Surrogate-model predictions

compound & functional & remark & work of separation [J/m2] \\
\hline
P2$_{1}$/c Co$_{2}$Al$_{9}$ (001)/F$\bar{4}$3m CuI (110) & ML-r2SCAN+rVV10 & this method failed a lab check: work of separation & 1 \\
Pm$\bar{3}$m Ti$_{3}$AlC (110)/Pmc2$_{1}$ InGaN$_{2}$ (100) [wurtzite (11-20)] & ML-r2SCAN+rVV10 & this method failed a lab check: work of separation & 3.5 \\